# Neural-network predictions for real and hypothetical materials

[ML-r2SCAN+rVV10 with HSE06 band edges] NaF(100) on Si3Ge(210) [diamond structure (310)]: hole barrier from NaF into Si3Ge = -5.6 eV
[ML-r2SCAN+rVV10 with HSE06 band edges] R-3c Ga2O3(10-11) on I4/mmm Ba4Sb2O(001): hole barrier from Ga2O3 into Ba4Sb2O = -4.0 eV
[ML-r2SCAN+rVV10 with HSE06 band edges] Sr2TiO4(001) on Ag2GeS3(100): hole barrier from Sr2TiO4 into Ag2GeS3 = -0.5 eV
[ML-r2SCAN+rVV10 with HSE06 band edges] F-43m ZnSe(110) on P2/c InTaO4(010): hole barrier from ZnSe into InTaO4 = 2.3 eV